Estimates for ideal, clean interfaces

According to estimated r2SCAN+rVV10, Pt3Sn(111) on Si-ended La2SiO5(010) (X1 oxyorthosilicate structure) (remark: this method failed a lab check: a work of adhesion's change between two substrates) has a work of interfacial separation per unit area of 0.9 J m⁻².
At the estimated r2SCAN+rVV10 level, orthorhombic LaInO₃(100) on top of tetragonal CuGaS₂(101) shows an interface separation energy of 1.17 J m⁻².